Machine-learning estimates, not calculations

With surrogate r2SCAN+rVV10, we obtain for the Pm (0001) [P6$_3$/mmc]/LaSeF (0001) [P6$_3$/mmc] interface (remark: this method failed a lab check: work of separation) an ideal work of separation (W$_{sep}$) of 1.5 J m⁻².

With surrogate r2SCAN+rVV10, we obtain for the WN (10$\bar{1}$2) [P$\bar{6}$m2]/Pt (110) [Fm$\bar{3}$m] interface an ideal work of separation (W$_{sep}$) of 5.75 J m⁻².

With surrogate r2SCAN+rVV10, we obtain for the NbRu (110) [P4/mmm]/CdS (11$\bar{2}$0) [P6$_3$mc] interface (remark: this method failed a lab check: work of separation) an ideal work of separation (W$_{sep}$) of 2.2 J m⁻².

With surrogate r2SCAN+rVV10, we obtain for the Cr (110) [Im$\bar{3}$m]/RuB$_2$ (001) [Pmmn] interface an ideal work of separation (W$_{sep}$) of 3.96 J m⁻².

Calculations on the LaNi$_2$ (111) [Fd$\bar{3}$m]/SrCO$_3$ (001) [Pnma] interface with surrogate r2SCAN+rVV10 (remark: this method failed a lab check: work of separation) yield an ideal work of separation (W$_{sep}$) of 0.98 J m⁻².

With surrogate r2SCAN+rVV10, we obtain for the HfH$_2$ (112) [I4/mmm]/Ba$_3$Nb$_2$O$_8$ (01$\bar{1}$2) [R$\bar{3}$m] interface (remark: this method failed a lab check: work of separation) an ideal work of separation (W$_{sep}$) of 1.43 J m⁻².

With surrogate r2SCAN+rVV10, we obtain for P-6m2 TaN(10-10) on Pnnm CaBr2(010) (remark: this method failed a lab check: work of separation) an ideal work of separation (W$_{sep}$) of 0.22 J m⁻².

With surrogate r2SCAN+rVV10, we obtain for the Te$_2$O$_5$ (001) [P2$_1$]/SrTiO$_3$ (100) [Pm$\bar{3}$m] interface an ideal work of separation (W$_{sep}$) of 0.64 J m⁻².

With surrogate r2SCAN+rVV10, we obtain for I4/mmm Bi2O2Se(112) on Pca21 Bi2MoO6(120) an ideal work of separation (W$_{sep}$) of 0.65 J m⁻².

With surrogate r2SCAN+rVV10, we obtain for the Ti$_3$SiC$_2$ (0001) [P6$_3$/mmc]/SrMg$_2$Sb$_2$ (0001) [P$\bar{3}$m1] interface (remark: this method failed a lab check: work of separation) an ideal work of separation (W$_{sep}$) of 2.08 J m⁻².

Calculations on the HoHg (110) [Pm$\bar{3}$m]/HfO$_2$ (210) [Pca2$_1$] interface with surrogate r2SCAN+rVV10 (remark: this method failed a lab check: work of separation) yield an ideal work of separation (W$_{sep}$) of 1.97 J m⁻².

With surrogate r2SCAN+rVV10, we obtain for the TlBr (110) [Pm$\bar{3}$m]/BaTiO$_3$ (11$\bar{2}$0) [R3m] interface an ideal work of separation (W$_{sep}$) of 0.9 J m⁻².

Calculations on the Po (100) [Pm$\bar{3}$m]/ZrSe$_2$ (0001) [P$\bar{3}$m1] interface with surrogate r2SCAN+rVV10 (remark: this method failed a lab check: work of separation) yield an ideal work of separation (W$_{sep}$) of 0.45 J m⁻².

With surrogate r2SCAN+rVV10, we obtain for I41md NbAs(001) on Fd-3m HfMo2(100) an ideal work of separation (W$_{sep}$) of 5.01 J m⁻².

Calculations on the Pd (110) [Fm$\bar{3}$m]/AlAs (100) [F$\bar{4}$3m] interface with surrogate r2SCAN+rVV10 (remark: this method failed a lab check: work of separation) yield an ideal work of separation (W$_{sep}$) of 3.55 J m⁻².

Calculations on the LiPd (0001) [P$\bar{6}$m2]/K$_2$S (111) [Fm$\bar{3}$m] interface with surrogate r2SCAN+rVV10 (remark: this method failed a lab check: work of separation) yield an ideal work of separation (W$_{sep}$) of 0.46 J m⁻².

Calculations on the TiW (100) [Fd$\bar{3}$m] [bcc (100)]/YPt$_3$ (100) [Pm$\bar{3}$m] interface with surrogate r2SCAN+rVV10 yield an ideal work of separation (W$_{sep}$) of 5.7 J m⁻².

With surrogate r2SCAN+rVV10, we obtain for the LaPd$_3$ (100) [Pm$\bar{3}$m]/P$_2$O$_5$ (100) [Pnma] interface (remark: this method failed a lab check: work of separation) an ideal work of separation (W$_{sep}$) of 0.7 J m⁻².

Calculations on Zn(0001) on In2O3(0001) (corundum structure) with surrogate r2SCAN+rVV10 (remark: this method failed a lab check: a work of adhesion's change between two substrates) yield a separation work of 1.27 J m⁻².

With surrogate r2SCAN+rVV10, we obtain for the B$_6$O (10$\bar{1}$1) [R$\bar{3}$m]/Ba$_2$TiSi$_2$O$_8$ (100) [P4bm] interface an ideal work of separation (W$_{sep}$) of 1.75 J m⁻².

Calculations on the Ag$_3$Sn (001) [Pmmn]/BaMg$_2$Sb$_2$ (10$\bar{1}$1) [P$\bar{3}$m1] interface with surrogate r2SCAN+rVV10 (remark: this method failed a lab check: work of separation) yield an ideal work of separation (W$_{sep}$) of 0.8 J m⁻².

With surrogate r2SCAN+rVV10, we obtain for Pmc21 ScAlN2(110) [wurtzite (10-10)] on F-43m SiGe(110) an ideal work of separation (W$_{sep}$) of 1.67 J m⁻².

With surrogate r2SCAN+rVV10, we obtain for the MgPd (110) [Pm$\bar{3}$m]/NiSb$_2$ (010) [Pnnm] interface an ideal work of separation (W$_{sep}$) of 1.61 J m⁻².

With surrogate r2SCAN+rVV10, we obtain for the Bi (0001)/NbSi$_2$ (0001) interface (remark: this method has passed no lab check, and failed one on pairs that react) a separation work of 1.29 J m⁻².

With surrogate r2SCAN+rVV10, we obtain for the NdGa$_2$ (10$\bar{1}$1) [P6/mmm]/Na (111) [Im$\bar{3}$m] interface an ideal work of separation (W$_{sep}$) of 1.07 J m⁻².

Calculations on the Au (111)/Al$_2$SiO$_5$ (101) interface with surrogate r2SCAN+rVV10 (remark: this method failed a lab check: a work of adhesion's change between two substrates) yield a separation work of 0.45 J m⁻².

Calculations on the Au (001)/YF$_3$ (010) interface with surrogate r2SCAN+rVV10 (remark: this method failed a lab check: a work of adhesion's change between two substrates) yield a separation work of 0.39 J m⁻².

Calculations on P42/mnm RuO2(110) on Pnma PdSi(011) with surrogate r2SCAN+rVV10 yield an ideal work of separation (W$_{sep}$) of 2.28 J m⁻².

With surrogate r2SCAN+rVV10, we obtain for the Pt (100) [Fm$\bar{3}$m]/In (101) [I4/mmm] interface an ideal work of separation (W$_{sep}$) of 3.91 J m⁻².

With surrogate r2SCAN+rVV10, we obtain for the Ag (110) [Fm$\bar{3}$m]/Co$_2$MnGe (110) [Fm$\bar{3}$m] interface an ideal work of separation (W$_{sep}$) of 2.53 J m⁻².

With surrogate r2SCAN+rVV10, we obtain for the YGa$_2$ (0001) [P6/mmm]/Ti$_8$C$_5$ (0001) [R$\bar{3}$m] interface an ideal work of separation (W$_{sep}$) of 3.88 J m⁻².

Calculations on the TbHg (100) [Pm$\bar{3}$m]/Y$_2$C (0001) [R$\bar{3}$m] interface with surrogate r2SCAN+rVV10 yield an ideal work of separation (W$_{sep}$) of 2.13 J m⁻².